Estimates from a network trained on simulations for possibly hypothetical materials (not calculations).

| Formula | Symmetry | Method | High-frequency dielectric constant |
|---|---|---|---|
| monoclinic CaV2ZnSi2Ge2O12 | C2/m | ML-HSE06 | 3.45 |